Learned estimates of DFT results for known or invented materials (not simulated directly):

compound	space group	case	functional	remark	ε(0/-1) − E$_{v}$ [eV]
SrMg$_{2}$Bi$_{2}$	P-3m1	Co dopant on a Sr site ($\mathrm{Co_{Sr}}$)	ML-hybrid DFT (HSE06)	further charges may be stable	0.59
GaAlO3	Pna21	Mg on Al's site	ML-hybrid DFT (HSE06)	further charges may be stable	1.12
pyrope (Mg$_{3}$Al$_{2}$Si$_{3}$O$_{12}$)	-	B dopant on a Si site ($\mathrm{B_{Si}}$)	ML-hybrid DFT (HSE06)	further charges may be stable	1.39
elemental nitrogen	Imma	substitutional C impurity ($\mathrm{C_{N}}$)	ML-DD-RSH-CAM	further charges may be stable	5.92
Lu$_{2}$ZrO$_{5}$	Cmcm	N dopant on an O site ($\mathrm{N_{O}}$)	ML-r2SCAN with HSE06 band edges	further charges may be stable	1.98
AgCuIn2S4	I-42m	Cu on In's site	ML-r2SCAN with HSE06 band edges	further charges may be stable	0.48
WS2	P63/mmc	interstitial H	ML-r2SCAN+rVV10 with HSE06 band edges	further charges may be stable	1.32
CdZn$_{2}$F$_{6}$	P4$_{2}$/mnm	F vacancy ($\mathrm{V_{F}}$)	ML-hybrid DFT (HSE06)	further charges may be stable	4.94
CdBi$_{2}$Te$_{4}$	Cmmm	Te-on-Cd antisite ($\mathrm{Te_{Cd}}$)	ML-hybrid DFT (HSE06)	further charges may be stable	0.61
Ag$_{3}$GaAl$_{2}$S$_{6}$	I-4	S vacancy ($\mathrm{V_{S}}$)	ML-DD-RSH-CAM	further charges may be stable	2.88
K2Ag2NpS4	C2/m	S on Np's site	ML-hybrid DFT (HSE06)	further charges may be stable	0.93
Mg4Zn12SeS12O3	P1	S on Mg's site	ML-r2SCAN+rVV10 with HSE06 band edges	further charges may be stable	1.99